# Estimates from a network trained on simulations

Formula, Functional, Remark, Result
"a-Si–Te–Se (21 at.% Si, 48 at.% Te and 31 at.% Se)", ML-r2SCAN+rVV10, a learned potential made the glass, modulus of elasticity in tension 14.4 GPa
RuAl(110)–ML PtSe2 interface, ML-r2SCAN+rVV10 with HSE06 band edges, this method failed a lab check, n-type SBH 1.11 eV